# Surrogate-model predictions for possibly hypothetical materials (not first-principles results)

AlIr₆Si₄ (P6̄m2, No. 187)
functional: ML-r²SCAN
imaginary part of the dielectric constant at a wavelength of 633 nm: 17.6

Sr₂AgSn (Fm3̄m, No. 225)
functional: ML-r²SCAN
imaginary part of the dielectric constant at a wavelength of 633 nm: 15.8

Au₅SiSb (P4/mmm, No. 123)
functional: ML-r²SCAN
imaginary part of the dielectric constant at a wavelength of 633 nm: 25.0

Zr₂Pt₂Sn (C2/m, No. 12)
functional: ML-r²SCAN
imaginary part of the dielectric constant at a wavelength of 633 nm: 21.2

Hf₈Nb₅Ni₉Pd₆Au (R3̄m, No. 166)
functional: ML-r²SCAN
imaginary part of the dielectric constant at a wavelength of 633 nm: 21.8

Fe₅Ni₆Cu (Cmmm, No. 65)
functional: ML-r²SCAN
imaginary part of the dielectric constant at a wavelength of 633 nm: 28.8

Mg3Sc7In5Ag14Pt21 (Cmmm)
functional: ML-r²SCAN
imaginary part of the dielectric constant at a wavelength of 633 nm: 17.9

TiCoAgGa (Pm, No. 6)
functional: ML-r²SCAN
imaginary part of the dielectric constant at a wavelength of 633 nm: 21.3

Ca₃Cu₂Ge₂ (C2/m, No. 12)
functional: ML-r²SCAN
imaginary part of the dielectric constant at a wavelength of 633 nm: 15.2

Ca₂V₂ZnAl (Ibam, No. 72)
functional: ML-r²SCAN
imaginary part of the dielectric constant at a wavelength of 633 nm: 19.3

LaZr₃C₂ (P3̄m1, No. 164)
functional: ML-r²SCAN
imaginary part of the dielectric constant at a wavelength of 633 nm: 12.3

Tm₃S₄ (C2/m, No. 12)
functional: ML-r²SCAN
imaginary part of the dielectric constant at a wavelength of 633 nm: 1.0

ScRu2 (Fd-3m)
functional: ML-r²SCAN
imaginary part of the dielectric constant at a wavelength of 633 nm: 41.4

CaO₃Au₂ (Cmmm, No. 65)
functional: ML-r²SCAN
imaginary part of the dielectric constant at a wavelength of 633 nm: 3.6

GeBi3 (Pmm2)
functional: ML-r2SCAN+rVV10
imaginary part of the dielectric constant at a wavelength of 633 nm: 28.8

RhH (P6₃/mmc, No. 194)
functional: ML-r²SCAN
imaginary part of the dielectric constant at a wavelength of 633 nm: 18.4

CaAuGa₄ (Cmcm, No. 63)
functional: ML-r²SCAN
imaginary part of the dielectric constant at a wavelength of 633 nm: 29.0

Zr₆CrIn₂ (P6̄2m, No. 189)
functional: ML-r²SCAN
imaginary part of the dielectric constant at a wavelength of 633 nm: 18.8

Ta₄Nb₂Ge₃ (P3̄m1, No. 164)
functional: ML-r²SCAN
imaginary part of the dielectric constant at a wavelength of 633 nm: 24.0

ScGa₅ (Cmmm, No. 65)
functional: ML-r²SCAN
imaginary part of the dielectric constant at a wavelength of 633 nm: 37.5

CuAgCoAl (Pnnn)
functional: ML-r²SCAN
imaginary part of the dielectric constant at a wavelength of 633 nm: 17.1

ZrWSe₄ (P6₃/mmc, No. 194)
functional: ML-r2SCAN+rVV10
imaginary part of the dielectric constant at a wavelength of 633 nm: 5.5

PdIn₈Sn₂ (C2/m, No. 12)
functional: ML-r²SCAN
imaginary part of the dielectric constant at a wavelength of 633 nm: 24.0

Hf₃Be₂Sn₄ (C2/m, No. 12)
functional: ML-r²SCAN
imaginary part of the dielectric constant at a wavelength of 633 nm: 21.2

YbZn2Ge2 (I4/mmm)
functional: ML-r²SCAN
imaginary part of the dielectric constant at a wavelength of 633 nm: 21.2

HfAl₂In₆Ga₆ (Pmmn, No. 59)
functional: ML-r²SCAN
imaginary part of the dielectric constant at a wavelength of 633 nm: 32.5

Mg₂Zr₄CN (P3̄m1, No. 164)
functional: ML-r²SCAN
imaginary part of the dielectric constant at a wavelength of 633 nm: 14.5

ZnSi₁₁Ge₂B₃₁O₈ (P3m1, No. 156)
functional: ML-r²SCAN
imaginary part of the dielectric constant at a wavelength of 633 nm: 2.2

TmZrMoAl (P4mm, No. 99)
functional: ML-r²SCAN
imaginary part of the dielectric constant at a wavelength of 633 nm: 21.5

Pd₂CuAl₃ (P4/mmm, No. 123)
functional: ML-r²SCAN
imaginary part of the dielectric constant at a wavelength of 633 nm: 12.5

Y₄NiSi₃ (Pmm2, No. 25)
functional: ML-r²SCAN
imaginary part of the dielectric constant at a wavelength of 633 nm: 14.0

Y₄Zn₃Ga₃Ni₃Pt₃ (R3m, No. 160)
functional: ML-r²SCAN
imaginary part of the dielectric constant at a wavelength of 633 nm: 16.7